Within ML-r2SCAN, zirconium oxysulfide (P4/nmm) is found to have a distance to the next conduction band of 0.82 eV.

Within ML-r2SCAN, the (110) surface of CaHgW2O8 (I41/amd) is found to have an estimated gap at face of 3.11 eV.

Within ML-r2SCAN, Ru4ISn6 (I-42m) is found to have a rms Fermi velocity of 2.06 ×10⁵ m/s.

Within ML-r2SCAN, Ti5Tc2 (I4/mmm) is found to have a volume of 15.9 Å³/atom.

Ba2GaAlN (P2_1/m) was studied in ML-r2SCAN+rVV10, where its reflectance (650 nm) equals 34.0 %.

Fr4K2Tl2TePbBr12 (P-1) was studied in ML-r2SCAN + SOC, where its conduction spin splitting equals 0.0 meV.

Cu3InO3 (Pnna) was studied in ML-r2SCAN+rVV10, where its lead of parallel spins over the best other order equals -15 meV per magnetic atom.

Within ML-r2SCAN, LaZrCo4Ga2 (P-6m2) is found to have a lowest plasmon of 13.9 eV.

Within ML-r2SCAN, CaNi3Se4 (Pm-3n) is found to have a cohesive energy of 3.91 eV/atom.

Within ML-r2SCAN, Ag2Zn5Ga5 (Fmmm) is found to have a cohesive energy of 2.19 eV/atom.

Within ML-HSE06 + SOC, a GaSb/In0.375Ga0.625As0.5Sb0.5 heterostructure, strained to AlAs0.4375Sb0.5625 (110) is found to have an estimated first layer's gap of 0.57 eV.

Li2U3V2O15 (I4_1/amd) was studied in ML-r2SCAN, where its hole mass (in the ab plane) equals 11.3 m_e.